Predictions of a model fitted to DFT for known or invented materials (not simulated directly).

When Y–Se–S glass (41 at.% Y, 46 at.% Se and 13 at.% S) is calculated with ML-r2SCAN+rVV10 (remark: a learned potential made the glass), the elastic modulus is 55 GPa.
When amorphous Hf74Se26 oxide is calculated with ML-r2SCAN+rVV10 (remark: a learned potential made the glass), the elastic modulus is 108 GPa.
When W0.47Lu0.39Ca0.14Ox glass is calculated with ML-r2SCAN+rVV10 (remark: a learned potential made the glass), the elastic modulus is 60 GPa.
We ran ML-r2SCAN+rVV10 on Hf0.4Zr0.32Ge0.24La0.04Ox glass (remark: a learned potential made the glass) and found that its elastic modulus is 120 GPa.